Surrogate-model predictions

cubic TmAu (110) covered by trigonal NiTe2 (0001) was studied in ML-predicted r²SCAN+rVV10, where its work of separation W_sep equals 1.7 J m-2.
Fm-3m YPo(100) on Fm-3m ZrN(100) was studied in ML-predicted r²SCAN+rVV10, where its work of separation W_sep equals 1.19 J m-2.
orthorhombic YCrO3 (001) covered by tetragonal BaTiO3 (100) was studied in ML-predicted r²SCAN+rVV10, where its work of separation W_sep equals 1.57 J m-2.
cubic LuPd (110) covered by rhombohedral PdCoO2 (01-12) was studied in ML-predicted r²SCAN+rVV10, where its work of separation W_sep equals 3.23 J m-2.